Estimates for ideal, clean interfaces

P4/nmm SmSF(001)/I$\bar{4}$2m Cu$_{2}$ZnGeSe$_{4}$(001) junction
functional: ML-predicted r2SCAN+rVV10
interface separation energy: 0.7 J/m2

Fm-3m ThGe(100) on Cmcm FeAl6(100)
functional: ML-predicted r2SCAN+rVV10
interface separation energy: 1.8 J/m2

TiAl(101) on top of NbSi$_{2}$(11$\bar{2}$1)
functional: ML-predicted r2SCAN+rVV10
remark: this method has passed no lab check, and failed one on pairs that react
work of interfacial separation per unit area: 3.6 J/m2

I4/mmm Hf$_{3}$Te$_{2}$(001)/Fd$\bar{3}$m LaRu$_{2}$(110) junction
functional: ML-predicted r2SCAN+rVV10
interface separation energy: 1.6 J/m2

Cmc2$_{1}$ WP$_{2}$(010)/Fm$\bar{3}$m Pt(111) junction
functional: ML-predicted r2SCAN+rVV10
interface separation energy: 3.1 J/m2

Fddd TiGe2(111) on Pnma Ni2Si(001)
functional: ML-predicted r2SCAN+rVV10
interface separation energy: 2.9 J/m2

Fm$\bar{3}$m PtSn$_{2}$(111)/Pbcn W$_{2}$C(010) junction
functional: ML-predicted r2SCAN+rVV10
interface separation energy: 2.6 J/m2

I4$_{1}$/a SrMoO$_{4}$(001)/Cmcm La$_{3}$TaO$_{7}$(100) junction
functional: ML-predicted r2SCAN+rVV10
interface separation energy: 0.6 J/m2